Estimated by a model fitted to DFT

Within ML-predicted HSE, a Si–K defect pair (Si_O–K_i) in low quartz (silica) (remark: shallow levels aren't counted) is found to have a charge-state transition level (2+/+) referenced to the VBM of 1.98 eV.
Si on O's site next to W on Hf's site in monoclinic HfO2 (space group P21/c) was studied in surrogate HSE, where its binding energy for (Si_O–W_Hf) (q = +6) from Si_O (q = +4) + W_Hf (q = +2) (> 0 is attractive) equals -0.76 eV.
Within estimated r²SCAN, interstitial Ta (Ta_i) diffusion in zinc telluride (space group F-43m) (zinc-blende, net charge +4) is found to have a migration barrier of 1.72 eV.
Ge on Ga's site next to interstitial Fe in zinc-blende GaAs (space group F-43m) was studied in ML-HSE, where its binding energy for (Ge_Ga–Fe_i) (q = +1) from Ge_Ga (q = +1) + Fe_i (q = 0) (> 0 is attractive) equals 0.02 eV.